Sr4ZrZn4Ga4Ag3 (P-1); ML-r2SCAN meta-GGA; Debye temperature 240 K
La₆P₂S₃Te (C2/m, monoclinic); ML-r2SCAN+rVV10; absorption of a small sphere in water (400 to 700 nm) 10.8 μm²/μm³
Ir₆Sn₈Y₁₉Zn₃ (P6̄m2, hexagonal); ML-r2SCAN meta-GGA; absorption of a small sphere in water (400 to 700 nm) 16.0 μm²/μm³
LaRuBeZn (Pmma); ML-r2SCAN+rVV10; volume 18.1 Å³ per atom
LiGa3P2Te2 (P-4m2), (114) surface; ML-r2SCAN meta-GGA; estimated gap at face 0.88 eV
Sr2Ta2AgSn8Au9 (I-4m2); ML-r2SCAN meta-GGA; Poisson ratio 0.368
NaCd(OCAs)3 (Pnma); ML-r2SCAN with spin–orbit coupling; valence spin splitting coefficient α 0.0000 eV Å
CuMgZr₂ (P31m, trigonal); ML-r2SCAN meta-GGA; hydrostatic bulk modulus 84 GPa
AgS₂Y (R3̄m, rhombohedral); ML-r2SCAN, of the electrons alone, at long wavelengths; birefringence 0.106
AsClO (P2₁/c, monoclinic); ML-r2SCAN+rVV10 shifted to the HSE06 gap; refractive index at 589 nm 2.03
CoFeIrPt (F4̄3m, cubic); ML-r2SCAN meta-GGA; interband ε2 (1.25 eV) 40.2
AgMnNaTe₂ (P3m1, trigonal); ML-r2SCAN+rVV10 shifted to the HSE06 gap; refractive index at 589 nm (across c) 3.05
PSbSr₃ (P2₁/c, monoclinic), temp. 300 K; ML-r2SCAN+rVV10; isochoric heat capacity 1.15 MJ/(m³ K)
CoCu₈Ga₁₇La₂W₂ (P2₁, monoclinic); ML-r2SCAN meta-GGA; Debye temperature 352 K
BaO₁₀Pb₂Zr₃ (Pm, monoclinic); ML-r2SCAN and HSE06; largest longitudinal e 1.85 C/m²
54Al₂O₃–41Y₂O₃–5La₂O₃ glass (mol%); ML-r2SCAN with HSE06's shift (remark: a learned potential made the glass; this method failed a lab check); refractive index at 633 nm 1.830
BaHf2Ni4Pt8 (I4/mmm); ML-r2SCAN+rVV10; elastic constant (C12) 148 GPa
Bi₂Cd₂Mg₇Sb₄ (Cmce, orthorhombic); ML-r2SCAN+rVV10; hole mass (along c) 0.34 m_e
Ge₄Hf₆Zr (R3̄m, rhombohedral); ML-r2SCAN meta-GGA; lowest plasma frequency 2.49 eV
Cu2InAlSeS3 (P1); ML-r2SCAN meta-GGA; ionic permittivity 2.56
Ag₂BaF₂SrTe₂ (P4mm, tetragonal), temp. 300 K; ML-r2SCAN meta-GGA; median free path (heat carriers) 4.3 nm
O₅Sc₃Tl (C2, monoclinic); ML-r2SCAN shifted to the HSE06 gap; birefringence at long wavelengths 0.061
Er₂Sn₆Zn (Cmmm, orthorhombic); ML-r2SCAN meta-GGA; longitudinal sound speed 3.62 km/s
20.3Al₂O₃–37.9SrO–31.4HfO₂–10.5Sc₂O₃ glass (mol%); ML-r2SCAN+rVV10 (remark: a learned potential made the glass); mean bond length 2.192 Å
NH4PMoSe4 (I-4); ML-r2SCAN+rVV10; electron density of states mass 1.93 m_e
CeIn3BiTeS3 (Cm); ML-r2SCAN+rVV10; reflectance (550 nm) 37.4 %
Hf₂LiNa₃S₆ (C2/m, monoclinic), vanadium substitutional on hafnium; ML-r2SCAN, against HSE06's band edges; defect's deepest level, from the nearer band edge 1.21 eV
CaFe₂S₄ (I4/m, tetragonal); ML-r2SCAN shifted to the HSE06 gap; refractive index at 589 nm 3.11
C₄N₄NiPt (Cmcm, orthorhombic); ML-r2SCAN+rVV10 and HSE06; highest polar longitudinal frequency 2319 cm-1
GaPdSn₄ (Cmcm, orthorhombic); ML-r2SCAN meta-GGA; cohesive energy 3.35 eV/atom
V2C2Cl2O7 (I-4m2); ML-r2SCAN+rVV10; distance to the next conduction band 0.02 eV
CaMo₉Sc₂ (P4/mmm, tetragonal); ML-r2SCAN meta-GGA; absorption of a small sphere in water (400 to 700 nm) 10.9 μm²/μm³